Estimates from a network trained on simulations for real and hypothetical materials.

Q: What does ML-HSE06 give for AlCaNO(010) in Pca2₁ (from the bulk band edges)?
A: The E_vac − E_VBM is 3.39 eV.

Q: What does ML-HSE06 give for CaS₂Sn(100) in P2₁/c (from the bulk band edges)?
A: The E_vac − E_VBM is 4.86 eV.

Task: estimate the ML-HSE06 result for CsS₂Y(101̄7) in R3̄m (from the bulk band edges).
Answer: E_vac − E_VBM 4.65 eV

Task: estimate the ML-r2SCAN+U result for Cs₂F₆IrNa(101̄7) in R3̄m (from the bulk band edges).
Answer: E_vac − E_VBM 4.33 eV

Task: estimate the ML-r²SCAN result for the (111) surface of Mg3CuO4 in P4/mmm (from the bulk band edges).
Answer: E_vac − E_VBM 4.15 eV

Q: What does ML-r2SCAN+U give for MgNb₂O₆(100) in P4₂/mnm (from the bulk band edges)?
A: The E_vac − E_VBM is 8.15 eV.

Q: What does ML-HSE06 give for C-type O₃Tm₂(111) (from the bulk band edges) (remark: 4f levels left out)?
A: The E_vac − E_VBM is 7.05 eV.

Task: estimate the ML-r²SCAN result for the (121) surface of HgInAlO4 in Imma (from the bulk band edges).
Answer: E_vac − E_VBM 6.22 eV

Task: estimate the ML-r2SCAN+U result for CoLa₂NiO₆(001) in P2₁/c (from the bulk band edges).
Answer: E_vac − E_VBM 4.36 eV

Q: What does ML-HSE06 give for La₃NS₃(001) in Pnma (from the bulk band edges)?
A: The E_vac − E_VBM is 5.83 eV.

Q: What does ML-HSE06 give for MnO₃Si(0001) in R3̄ (from the bulk band edges)?
A: The E_vac − E_VBM is 4.82 eV.

Task: estimate the ML-r²SCAN result for AlAs₃CdSi(101̄0) in P3₁ (from the bulk band edges).
Answer: E_vac − E_VBM 5.07 eV